Mg3Zn6Te3S4O2 in P-6m2, As substituting for S by ML-r²SCAN+rVV10 with HSE06 band edges (remark: further charges may be stable) → (0/-1) acceptor level above the valence band 0.1 eV
As2S3 (arsenic(III) sulfide) in P-1, Al substituting for As by ML-r²SCAN+rVV10 with HSE06 band edges (remark: further charges may be stable) → (0/-1) acceptor level above the valence band 1.8 eV
Li2HfSi2O7 in P-1, Hf on the Si site by ML-r²SCAN with HSE06 band edges (remark: further charges may be stable) → (0/-1) acceptor level above the valence band 6.6 eV
AgInW2S8 in P-4m2, Ag vacancy by ML-r²SCAN with HSE06 band edges (remark: further charges may be stable) → (0/-1) acceptor level above the valence band 0.4 eV
BaY2Si2O7F2 in P-1, Mn on Y's site by ML-HSE06 hybrid DFT (remark: further charges may be stable) → (0/-1) acceptor level above the valence band 2.2 eV
Mg2NbN3 in C2/c, Ti substituting for Nb by ML-r²SCAN with HSE06 band edges (remark: further charges may be stable) → (0/-1) acceptor level above the valence band 0.1 eV
kieserite (MgSO4·H2O), Sc substituting for Mg by ML-r²SCAN with HSE06 band edges (remark: further charges may be stable) → (0/-1) acceptor level above the valence band 6.3 eV
Al4C3 (aluminum carbide) in R-3m, Ni substituting for Al by ML-HSE06 hybrid DFT (remark: further charges may be stable) → (0/-1) acceptor level above the valence band 0.3 eV